Within ML-r2SCAN meta-GGA, FeO₄Pt₅ (Cmmm) is found to have a shear modulus G of 52 GPa.

W₂AlRh₃O₁₂ (Cmm2) was studied in ML-r2SCAN+U, where its shear modulus G equals 108 GPa.